Machine-learning estimates, not calculations

tetragonal Co2B(101) deposited on tetragonal CoSn2(101) | ML-estimated r²SCAN+rVV10 | W_sep: 2.89 J/m2
P-6m2 WC(11-20) on Cmcm Ca3VN3(001) | ML-estimated r²SCAN+rVV10 (remark: this method failed a lab check: work of separation) | W_sep: 2.63 J/m2